# Output of a DFT surrogate for materials that may not exist (not calculations)

Pnma LaYO3(001) on P-3m1 HfS2(0001) by ML-r2SCAN+rVV10 with HSE06 band edges -> VBO (film − the substrate) 0.3 eV
B1 LiF (100)/monoclinic Y₂GeO₅ (201̄) stack by ML-r2SCAN+rVV10 with HSE06 band edges -> VBO (film − the substrate) -2.7 eV
Fm-3m MnSe(100) on Ia-3 Lu2O3(100) by ML-r2SCAN+rVV10 with HSE06 band edges -> VBO (film − the substrate) 2.8 eV
Pnma YCuS2(100) on P-4m2 AlInAs2(001) [zincblende (100)] by ML-r2SCAN+rVV10 with HSE06 band edges -> VBO (film − the substrate) -1.3 eV
orthorhombic CaTiO₃ (001)/cubic NaF (100) stack by ML-r2SCAN+rVV10 with HSE06 band edges -> VBO (film − the substrate) 2.8 eV
cubic ZnS (110)/tetragonal ZnF₂ (110) stack by ML-r2SCAN+rVV10 with HSE06 band edges -> VBO (film − the substrate) 3.2 eV
hexagonal ZnS (0001)A [4H polytype]/orthorhombic InSbS₃ (001) stack by ML-r2SCAN+rVV10 with HSE06 band edges -> VBO (film − the substrate) -0.3 eV
cubic ThO₂ (111)/orthorhombic BaBr₂ (101) stack by ML-r2SCAN+rVV10 with HSE06 band edges -> VBO (film − the substrate) 0.1 eV
rhombohedral Bi₂Te₂S (0001)/orthorhombic PtF₄ (100) stack by ML-r2SCAN+rVV10 with HSE06 band edges -> VBO (film − the substrate) 2.0 eV
trigonal SiO₂ (011̄1)/orthorhombic ScAlO₃ (001) stack by ML-r2SCAN+rVV10 with HSE06 band edges -> VBO (film − the substrate) -1.1 eV
corundum-type Mg₄Nb₂O₉ (0001)/orthorhombic ThS₂ (001) stack by ML-r2SCAN+rVV10 with HSE06 band edges -> VBO (film − the substrate) -2.9 eV
rhombohedral RbSmO₂ (0001)/rhombohedral B₆As (0001) stack by ML-r2SCAN+rVV10 with HSE06 band edges (remark: 4f levels left out) -> VBO (film − the substrate) 1.5 eV